Estimated by a model fitted to DFT

α-Al2O3 (R-3c), C on Al's site next to interstitial K
functional: estimated HSE06
remark: shallow levels aren't counted
(0/−1) level relative to the valence band maximum: 5.6 eV

zircon-type HfSiO₄, Ga_{O}–Mo_{Hf} complex
functional: ML-estimated HSE06
remark: shallow levels aren't counted
(−3/−4) level relative to the valence band maximum: 6.65 eV